orthorhombic BaZn3S4 [Amm2, No. 38]
functional: ML-r²SCAN+rVV10
hole mass: 0.9 m_e

monoclinic RaLa2O4 [C2/c, No. 15]
functional: ML-r²SCAN
hole mass: 4 m_e